Estimated by a model fitted to DFT

surrogate DFT (r2SCAN) run on rock-salt titanium nitride, vacancy-mediated Ag diffusion on the N sublattice finished: migration barrier = 3.63 eV
ML-estimated DFT (r2SCAN) run on BeO (space group P63mc), Sc migration by the vacancy mechanism, wurtzite, on Be's site, paired with a vacancy of Be, charge -1 finished: migration barrier = 2.32 eV
surrogate DFT (r2SCAN) run on monoclinic hafnium oxide, Fe(i) migration, net charge 0 finished: migration barrier = 2.31 eV
ML-estimated DFT (r2SCAN) run on bixbyite indium oxide, vacancy-mediated Ba diffusion on the In sublattice, net charge -4 finished: migration barrier = 2.44 eV
ML-predicted DFT (r2SCAN) run on zinc-blende cadmium telluride, vacancy-mediated F diffusion on the Te sublattice, singly positive finished: migration barrier = 1.87 eV
estimated DFT (r2SCAN) run on zinc-blende ZnSe, As(i) migration, singly positive finished: migration barrier = 0.6 eV
estimated DFT (r2SCAN) run on θ-alumina, vacancy-mediated P diffusion on the Al sublattice, singly negative finished: migration barrier = 3.72 eV
ML-DFT (r2SCAN) run on zircon-type ZrSiO4, Ge(i) migration, net charge +4 finished: migration barrier = 0.99 eV
ML-estimated hybrid DFT (HSE06) run on hexagonal lanthanum oxide, Br(i) migration, singly negative finished: migration barrier = 0.86 eV
ML-estimated DFT (r2SCAN) run on rock-salt zirconium nitride, vacancy-mediated P diffusion on the Zr sublattice finished: migration barrier = 2.91 eV
ML-predicted DFT (r2SCAN) run on wurtzite aluminum nitride, Sb(i) migration, triply positive finished: migration barrier = 2.02 eV
estimated hybrid DFT (HSE06) run on wurtzite zinc oxide, vacancy-mediated La diffusion on the Zn sublattice, singly negative finished: migration barrier = 1.81 eV